According to ML-r2SCAN, Sr8U4AsP7O40 [P-1] has a widest phonon gap of 197 cm-1.
According to ML-r2SCAN, Li₅VO₅ (lithium vanadium oxide) [C2/c] (T = 300 K) has a lattice thermal conductivity in 100 nm grains of 3.6 W/(m K).
According to ML-r²SCAN+U, YCoSO₆ [P3̄1c] has a hole Frohlich coupling of 6.
At the ML-HSE06 level, the (110) surface of MgZn3Te4 [I-42m] (from the bulk band edges) shows an electron affinity of 3.3 eV.
At the ML-r²SCAN+U shifted to the HSE06 gap level, Cu8Cr4Ge7O24 [Iba2] shows an efficiency of an ideal solar cell 0.5 μm thick by direct absorption of 17 %.
According to ML-r²SCAN+U, Ta₃V₃Fe₄O₂₀ (tantalum vanadium iron oxide) [Pnma] has a widest phonon gap of 49 cm-1.
At the ML-r2SCAN level, BaMg₂N₂ (barium magnesium nitride) [I4/mmm] shows a distance to the next valence band of 0.07 eV.
At the ML-r2SCAN level, intermetallic Ti₁₈In₁₀Cu₃Ir₅ [R3] shows a cohesive energy of 4.8 eV/atom.
At the ML-r²SCAN shifted to the HSE06 gap level, Ca₂TaIrO₆ (calcium tantalum iridium oxide) [I4̄] shows a predicted onset above band gap of 0.20 eV.
According to ML-r²SCAN+U, Cu5V2Se8 [P21/c] has a predicted least direct gap of 0.5 eV.
According to ML-HSE06 + spin-orbit coupling, Al0.5625Ga0.4375As/Zn0.3125Cd0.6875S0.9375Se0.0625 on GaAs(110) has a predicted second layer's gap of 2.3 eV.
According to ML-r²SCAN+rVV10, PtRhTe₆ (platinum rhodium telluride) [R3̄] has a reflectance (550 nm) of 64 %.
At the ML-r2SCAN level, intermetallic Sr₅Sc [C2/m] shows a Poisson ratio of 0.26.
According to ML-r²SCAN+U shifted to the HSE06 gap, TaV₂O₆ (tantalum vanadium oxide) [Amm2] has a birefringence at 589 nm of 0.8.
According to ML-r2SCAN, intermetallic Ba₂Mg₁₂GaAg₇ [P6̄m2] has a longitudinal sound speed of 3.8 km/s.
According to ML-r2SCAN, Mg13Zn3 [Amm2] (remark: probably metallic, and in good metals electrons carry most of the heat) has a minimum lattice thermal conductivity of 0.80 W/(m K).